Rough figures, taken from calculations and perturbed at random

{"formula": "monoclinic HfO2", "sg": "P21/c", "case": "one W atom in place of a host Hf atom with Sc on the Hf sublattice as its nearest neighbour", "xc": "approximate HSE06", "energy lowering upon pairing, Sc_Hf(-1) + W_Hf(-1) → Sc_Hf–W_Hf(-2) [eV]": -0.18}
{"formula": "diamond cubic Si", "case": "Au occupying one Si site adjacent to interstitial Na", "xc": "approximate HSE06", "charge-conserving binding energy for Au_Si(-1) + Na_i(+1) → Au_Si–Na_i(0) [eV]": 0.4}